None of the values below was calculated or measured; each is a machine-learned estimate of what the named method would yield. Some random noise has been added.

ML-predicted HSE06 | the first-neighbour pair formed by Sb at a site normally held by As and the Cl_As substitutional defect in GaAs | neutral-pair binding energy (positive when the pair is more stable than its separate neutral parts) | about 0.52 eV
We consider the As-on-F substitution paired with interstitial Zn at nearest-neighbour distance in fluorite CaF2, for which the ML-predicted HSE06 complex binding energy (sum of the two neutral formation energies minus that of the neutral pair) is 4.7 eV.
Method: ML-predicted HSE06; property: defect-pair binding energy (all species neutral, positive for attraction); structure: a complex of substitutional Ba on the Zr site and the Co interstitial at nearest-neighbour separation in HfZrO4; value: 5.0 eV.
The defect-pair binding energy (all species neutral, positive for attraction) obtained with ML-predicted HSE06 for one W atom in an interstitial position and one Zn atom in an interstitial position in adjacent positions in the In0.5Ga0.5As, with In and Ga in alternate (001) planes (the real alloy is mostly random) lattice is 0.8 eV.
As for La2O3 (P-3m1) with Bi at a site normally held by La sitting right next to one Ti atom in place of a host La atom (remark: all defects neutral), the defect-pair binding energy with ML-predicted HSE06 comes out at about 0.8 eV.
Here the defect-pair binding energy for the Sb_C substitutional defect paired with Re substituting for Si at nearest-neighbour distance in 3C-SiC (remark: all defects neutral) is given by ML-predicted HSE06 as 2.3 eV.
